These calculated values have been blurred a little, so none is exact.

In the case of gold hopping between interstitial positions in α-quartz silicon dioxide (P3₂21, trigonal, charge state +1), the migration barrier (along [0 0 1]) from approximate r2SCAN is 0.4 eV.
If approximate r2SCAN is used for Va_Ga-mediated Ti_Ga diffusion in β-gallia (C2/m, monoclinic, charge state -2), the resulting migration barrier (along [0 1 0]) is 2.87 eV.
If you need the migration barrier (in all three dimensions) for boron hopping between interstitial positions in ordered zinc-blende SiGe (F-43m, cubic, charge state -1), approximate r2SCAN gives about 0.53 eV.
For palladium hopping between interstitial positions in gallium(III) phosphide (GaP) (charge state 0), we find the approximate r2SCAN migration barrier (in all three dimensions) to be about 0.20 eV.
Applied to Va_Ga-mediated Be_Ga diffusion in β-gallia (C2/m, monoclinic, charge state -4) (remark: The guest and the vacancy have formal charges of one sign, so they may repel, and be kept together only by the definition), approximate r2SCAN gives the migration barrier (along [0 0 1]) as 1.34 eV.
For calcium hopping between interstitial positions in θ-aluminium oxide (C2/m, monoclinic, charge state +2), approximate r2SCAN gives the migration barrier (along [0 1 0]) as about 1.6 eV.
Going by approximate HSE06, the migration barrier (in all three dimensions) for Mo migration by the interstitial mechanism in GaP (F-43m, zinc-blende, charge 0) (remark: If the spin changes on the way, to 4 unpaired electrons, the barrier in r2SCAN could be as low as 1.72 eV; If the spin changes on the way, to 4 unpaired electrons, the barrier in HSE06 could be as low as 1.74 eV; If the spin changes on the way, to 2 unpaired electrons, the barrier in r2SCAN in the smaller cell could be as low as 2.10 eV) should be 2.5 eV.
Entry for Mg migration by the interstitial mechanism in SiC (P63mc, 4H, charge +2): approximate HSE06 migration barrier (within the (0 0 1) plane) = 2.39 eV.
Based on approximate r2SCAN, the migration barrier (in all three dimensions) for chlorine hopping between interstitial positions in aluminum arsenide (AlAs) (charge state +1) is estimated at 1.2 eV.
Evaluating the migration barrier (in all three dimensions) for titanium hopping between interstitial positions in rhombohedral lithium tantalate (R3c, rhombohedral, charge state +4) with approximate r2SCAN gives 3.28 eV.
For antimony hopping between interstitial positions in rhombohedral lithium tantalate (R3c, rhombohedral, charge state +5), the migration barrier (within the (0 0 1) plane) at the approximate HSE06 level of theory is 4.34 eV.
The short answer is that the approximate HSE06 migration barrier (along [0 1 0]) for Va_O-mediated Cl_O diffusion in θ-aluminium oxide (C2/m, monoclinic, charge state +1) (remark: At the highest saddle the closed shell isn't the lowest electronic state) is 4.77 eV.
Note on Ge migration by the vacancy mechanism in Pt (Fm-3m, fcc, on Pt's site, paired with a vacancy of Pt): migration barrier (in all three dimensions) with approximate r2SCAN is 0.9 eV.
Entry for Au migration by the interstitial mechanism in Si3N4 (P63/m, β-phase, charge -1): approximate HSE06 migration barrier (along [0 0 1]) = about 0.1 eV.
When molybdenum hopping between interstitial positions in monoclinic hafnium dioxide (P2₁/c, monoclinic, charge state +2, unpaired electrons: 2) is treated with approximate r2SCAN, the migration barrier (along [1 0 1]) is 2.80 eV.
Our approximate HSE06 estimate of the migration barrier (in all three dimensions) for F migration by the interstitial mechanism in MgO (Fm-3m, rock-salt, charge +1) (remark: At the highest saddle the closed shell isn't the lowest electronic state) is about 3.07 eV.
We consider indium hopping between interstitial positions in hexagonal boron nitride (P6₃/mmc, hexagonal, charge state +1), for which the approximate HSE06 migration barrier (within the (0 0 1) plane) is about 0.25 eV.
Approximate HSE06 migration barrier (within the (0 0 1) plane) for titanium hopping between interstitial positions in bulk 2H-tungsten disulphide (P6₃/mmc, hexagonal, charge state +2, unpaired electrons: 2) (remark: r2SCAN's barrier changed by -0.15 eV from the smaller supercell to the larger, so it may not be converged in the cell's size): about 1.3 eV.
